Machine-learning estimates, not calculations

Task: estimate the surrogate r2SCAN+rVV10 result for a cubic CuI(110)/cubic PrN(100) stack.
Answer: work of separation 0.4 J m-2

Q: What does surrogate r2SCAN+rVV10 give for a cubic ZrN(100)/cubic LaSn3(100) stack?
A: The work of separation is 2.03 J m-2.

Task: estimate the surrogate r2SCAN+rVV10 result for a trigonal Pr2O2S(01-11)/rhombohedral MgCN2(01-12) stack.
Answer: work of separation 0.75 J m-2

Q: What does surrogate r2SCAN+rVV10 give for Fm-3m LiI(110) on P31c Ge3N4(10-10)?
A: The work of separation is 1.13 J m-2.

Task: estimate the surrogate r2SCAN+rVV10 result for R3m InSe(0001) on P213 RuSi(100).
Answer: work of separation 0.81 J m-2

Task: estimate the surrogate r2SCAN+rVV10 result for a cubic LaH2(110)/monoclinic Ga2O3(100) stack (remark: this method failed a lab check: work of separation).
Answer: work of separation 1.13 J m-2

Task: estimate the surrogate r2SCAN+rVV10 result for a C15 HfMo2(110)/cubic Sc3InN(100) stack.
Answer: work of separation 3.02 J m-2

Q: What does surrogate r2SCAN+rVV10 give for V(110)/W5Si3(101) (W5Si3 structure) (remark: this method has passed no lab check, and failed one on pairs that react)?
A: The work of separation is 5.06 J m-2.

Q: What does surrogate r2SCAN+rVV10 give for a rutile IrO2(110)/half-Heusler TmNiSb(110) stack (remark: this method failed a lab check: work of separation)?
A: The work of separation is 2.94 J m-2.

Q: What does surrogate r2SCAN+rVV10 give for a cubic BaSnO3(110)/cubic Cs2PtCl6(110) stack?
A: The work of separation is 0.32 J m-2.

Task: estimate the surrogate r2SCAN+rVV10 result for P42/mnm GeO2(101) on Fm-3m Rb2Te(111).
Answer: work of separation 0.35 J m-2

Q: What does surrogate r2SCAN+rVV10 give for an orthorhombic Ca2Si(011)/orthorhombic Sc2S3(001) stack?
A: The work of separation is 1.73 J m-2.

Q: What does surrogate r2SCAN+rVV10 give for P21/c Pd7Se2(10-1) on Pm-3n V3Ge(100)?
A: The work of separation is 4.05 J m-2.

Task: estimate the surrogate r2SCAN+rVV10 result for an orthorhombic TiSi(001)/tetragonal FePd(001) stack.
Answer: work of separation 3.88 J m-2

Q: What does surrogate r2SCAN+rVV10 give for R-3m KNdS2(10-14) on Cmce Ba2PdF6(100)?
A: The work of separation is 1.03 J m-2.

Q: What does surrogate r2SCAN+rVV10 give for an orthorhombic Cu2SnTe3(010)/tetragonal Ni3P(100) stack?
A: The work of separation is 1.63 J m-2.

Q: What does surrogate r2SCAN+rVV10 give for a perovskite Ti3AlC(100)/cubic PdCu3(100) stack?
A: The work of separation is 3.54 J m-2.

Q: What does surrogate r2SCAN+rVV10 give for Nb(110)/Mo-terminated MoB2(0001) (rhombohedral MoB2 structure) (remark: this method has passed no lab check, and failed one on pairs that react)?
A: The work of separation is 5.11 J m-2.

Task: estimate the surrogate r2SCAN+rVV10 result for a cubic CoAl(100)/stannite Cu2CdSnTe4(001) stack (remark: this method failed a lab check: work of separation).
Answer: work of separation 3.03 J m-2

Q: What does surrogate r2SCAN+rVV10 give for La(111)/Al-terminated Ti2AlN(0001) (211 MAX structure) (remark: this method has passed no lab check, and failed one on pairs that react)?
A: The work of separation is 2.35 J m-2.

Task: estimate the surrogate r2SCAN+rVV10 result for Im-3m W(110) on I41/a CaWO4(001) (remark: this method failed a lab check: work of separation).
Answer: work of separation 1.53 J m-2

Q: What does surrogate r2SCAN+rVV10 give for a fcc Pt(100)/hexagonal LaBr3(11-20) stack (remark: this method failed a lab check: work of separation)?
A: The work of separation is 0.75 J m-2.

Q: What does surrogate r2SCAN+rVV10 give for a β-W(100)/cubic Ir(100) stack?
A: The work of separation is 6.61 J m-2.

Task: estimate the surrogate r2SCAN+rVV10 result for a bcc W(111)/MAX-phase Zr2InN(0001) stack.
Answer: work of separation 4.11 J m-2

Task: estimate the surrogate r2SCAN+rVV10 result for a CsCl-type SmRh(100)/tetragonal ZrS(001) stack.
Answer: work of separation 2.25 J m-2

Q: What does surrogate r2SCAN+rVV10 give for a cubic TiNiSn(110)/tetragonal CdSnAs2(100) stack?
A: The work of separation is 1.86 J m-2.

Q: What does surrogate r2SCAN+rVV10 give for a trigonal Ti2O(10-10)/rhombohedral Al4C3(0001) stack (remark: this method failed a lab check: work of separation)?
A: The work of separation is 2.5 J m-2.

Q: What does surrogate r2SCAN+rVV10 give for a cubic V3Si(100)/rhombohedral TlErS2(0001) stack (remark: this method failed a lab check: work of separation)?
A: The work of separation is 1.17 J m-2.

Task: estimate the surrogate r2SCAN+rVV10 result for a rhombohedral Te4O9(0001)/cubic Rb2S(111) stack.
Answer: work of separation 0.61 J m-2

Q: What does surrogate r2SCAN+rVV10 give for Im-3m Cr(100) on Fm-3m LiF(100) (remark: this method failed a lab check: work of separation)?
A: The work of separation is 0.77 J m-2.

Q: What does surrogate r2SCAN+rVV10 give for a trigonal TiSe2(0001)/AlB2-type YbSi2(10-11) stack?
A: The work of separation is 0.82 J m-2.

Task: estimate the surrogate r2SCAN+rVV10 result for a rhombohedral LiPb(10-11)/trigonal Cs2PtC2(10-10) stack (remark: this method failed a lab check: work of separation).
Answer: work of separation 0.39 J m-2